Rough figures, taken from calculations and perturbed at random

monoclinic HfO2, (F_O–Sr_Hf) defect complex by approximate HSE06 (remark: the host may rearrange around F_O–Sr_Hf(+1)) -> (+1/−1) thermodynamic transition level above the valence band edge 0.93 eV
α-Al2O3 (R-3c), Ge on Al's site next to Si on Al's site by approximate HSE06 -> (0/−2) thermodynamic transition level above the valence band edge 6.54 eV